These calculated values have been blurred a little, so none is exact

Ga2O3, Ge on Ga moving with a neighbouring V_Ga in charge state -2, β-phase by approximate r2SCAN => migration barrier (along [0 1 0]) 2.98 eV